Machine-learning estimates, not calculations

Nowotny–Juza LiZnP(110)/trirutile-type Bi2MgO6(110) junction; ML-r²SCAN+rVV10; W_sep 3.38 J/m²
hexagonal Ho(10-11)/rhombohedral KPrO2(10-14) junction; ML-r²SCAN+rVV10 (remark: this method failed a lab check: work of separation); W_sep 0.97 J/m²